Machine-learning estimates, not calculations

Calculations on cubic Fe4N(110) grown on perovskite YScO3(100) with surrogate r²SCAN+rVV10 (remark: this method failed a lab check: work of separation) yield a work of separation of 2.07 J/m².

Calculations on TiSi2(010) (Fddd) grown on cubic InP(111)B with surrogate r²SCAN+rVV10 (remark: this method failed a lab check: work of separation) yield a work of separation of 1.76 J/m².

With surrogate r²SCAN+rVV10, we obtain for rutile IrO2(100) grown on hexagonal WS2(0001) (remark: this method failed a lab check: work of separation) a work of separation of 0.35 J/m².

With surrogate r²SCAN+rVV10, we obtain for Pmn21 WTe2(001) on Imm2 Cu2GeTe3(101) a work of separation of 0.44 J/m².